We used a machine-learned model to estimate what the named method would give for every value below; these are not calculations or measurements. Some random noise has been added.

For B replacing Si adjacent to N replacing Si (BSi–NSi) in zinc-blende SiGe (F4̄3m, cubic, ordered alloy phase), the binding energy of the complex (energy cost of separating the pair) for neutral defects expected from surrogate HSE06 hybrid DFT is 0.93 eV.
The Eb (neutral defects, energy released on pairing) for the complex formed by a Ti interstitial and a Sn substitutional (Ti_i–Sn_Ge) in diamond-cubic germanium (#227), according to surrogate HSE06 hybrid DFT, is 0.7 eV.
The short answer is that the surrogate HSE06 hybrid DFT binding energy (positive if they attract) (between neutral defects) for Cd on Si's site next to Sc on Ge's site in zinc-blende SiGe (F-43m, an ordered alloy) is 1.00 eV.
The surrogate HSE06 hybrid DFT complex binding energy (neutral defects, energy released on pairing) for the tantalum interstitial neighboring the ruthenium interstitial in zinc blende Si0.5Ge0.5 (#216, an ordered alloy) is 0.9 eV.
For Be on Si's site next to interstitial Mo in diamond cubic Si (Fd-3m), the binding energy of the complex (neutral defects, positive = bound) expected from surrogate HSE06 hybrid DFT is about 2.25 eV.
Result for Hf on Ge's site next to N on Ge's site in diamond-cubic Ge (Fd-3m), surrogate HSE06 hybrid DFT level, association energy (neutral pair from neutral constituents, > 0 is attractive): 2.8 eV.
Next is α-germanium containing an extra Na atom between lattice sites attached to the GaV complex (remark: all defects neutral), where surrogate HSE06 hybrid DFT puts the incremental interstitial binding energy at 1.31 eV.
The table lists the surrogate HSE06 hybrid DFT binding energy (positive if they attract) (between neutral defects) for an indium–ruthenium defect pair (In_Si–Ruᵢ) in zinc-blende SiGe (F4̄3m, ordered mixed crystal) as 1.0 eV.
With exchange and correlation described by surrogate HSE06 hybrid DFT, the total cluster binding energy for a complex of one vacancy and one N and one In on adjoining lattice sites in diamond-cubic germanium (#227) (remark: all defects neutral) is 2.8 eV.
At the surrogate HSE06 hybrid DFT level, the binding energy of the complex (energy cost of separating the pair) for neutral defects for Bi on Ge's site next to Ni on Ge's site in diamond-cubic Ge (Fd-3m) is 1.44 eV.
System: the vacancy-dopant cluster SbB2V in diamond cubic silicon (Fd-3m); functional: surrogate HSE06 hybrid DFT; full dissociation energy (cost of separating the cluster into a vacancy and individual dopants, all neutral): 3.11 eV.
For a system consisting of N incorporated on the Ge sublattice paired with interstitial Zn in zinc-blende SiGe (an ordered alloy), the surrogate HSE06 hybrid DFT binding energy (energy released on pairing) for neutral pair from neutral constituents is about 2.82 eV.
In the case of substitutional Co neighboring substitutional Zn in diamond cubic silicon, the pair binding energy (neutral defects, energy released on pairing) from surrogate HSE06 hybrid DFT is 0.4 eV.
According to surrogate HSE06 hybrid DFT, the E_bind for neutral defects (isolated defects minus complex) for Hf on Ge's site next to interstitial Pt in zinc-blende SiGe (F-43m, an ordered alloy) equals 2.64 eV.
